All values below are estimates from a machine-learned model of what the named method would give, not calculations or measurements. Some random noise has been added.

Using ML-r2SCAN+rVV10, we find that the work of adhesion (energy per area to part the interface into relaxed surfaces, leaving the impurity where the energy is lower) for a layer of Tl(0001) on a substrate of O-terminated PtCoO2(0001) with F at 7.9 atoms per nm² sandwiched between them (remark: this method has passed no lab check, and failed one on pairs that react) is 2.07 J/m².
Density functional theory with ML-r2SCAN+rVV10 puts the work of separation (relaxed, with the impurity staying on whichever surface gives the lower energy) for a film of Al(001) on HfC(110) with S at a dose of 1.3e15 cm^-2 at the interface (remark: this method has passed no lab check, and failed one on pairs that react) at about 1.7 J/m².
The ML-r2SCAN+rVV10 functional places the relaxed interfacial work of separation for the Ni(001)/PdCoO2(01-12) interface with 0.55 ML of Cr (remark: this method has passed no lab check, and failed one on pairs that react) at 3.27 J/m².
Note on the Cu(111)-on-SrO-terminated SrTiO3(001) interface carrying O at an areal density of 4.0 nm^-2 (remark: this method failed a lab check: a work of adhesion's change between two substrates): film-substrate work of separation (including relaxation, with the impurity remaining on the surface where it is more stable) with ML-r2SCAN+rVV10 is 0.7 J/m².
For the work of separation of Cr(110) on Sn-terminated Zr2SnC(0001) with 7.1 F atoms per square nanometre where the two meet (remark: not checked against measurements), ML-DFT (r2SCAN) yields 0.7 J/m².
ML-DFT (r2SCAN) | the interface between Ni(111) and Bi2O3(-101) containing a sheet density of 5.0e14 F atoms per cm² (remark: not checked against measurements) | work of separation (relaxed separated slabs minus the joined interface, per unit area, with the impurity on its preferred side) | about 0.51 J/m²
If you need the work of separation (relaxed, with the impurity staying on whichever surface gives the lower energy) for In(101) deposited over 1.36 ML of Cl on rock salt-type TaN(110) (remark: this method has passed no lab check, and failed one on pairs that react), ML-r2SCAN+rVV10 gives 2.31 J/m².
Note that the ML-r2SCAN+rVV10 relaxed work of separation for Y2O3(110) covered first with a sheet density of 6.3e14 O atoms per cm² and then with V(110) (remark: this method failed a lab check: a work of adhesion's change between two substrates) is 1.4 J/m².
The ML-DFT (r2SCAN) data give the interfacial work of separation for the Ag(001)/β-gallia-type Ga2O3(100) junction incorporating C at a dose of 1.0e15 cm^-2 (remark: not checked against measurements) as 0.0 J/m².
For NiAl(110) on Mo2C(111) with 5.1e14 N atoms per square centimetre between them (remark: this method has passed no lab check, and failed one on pairs that react), the ML-r2SCAN+rVV10 work of adhesion (energy per area to part the interface into relaxed surfaces, leaving the impurity where the energy is lower) is 2.4 J/m².
Using ML-r2SCAN+rVV10, we find that the film-substrate work of separation (including relaxation, with the impurity remaining on the surface where it is more stable) for the Ag(111)/tetragonal zirconia-type HfO2(101) interface with 8.9e14 C atoms per square centimetre (remark: this method failed a lab check: a work of adhesion's change between two substrates) is 0.58 J/m².
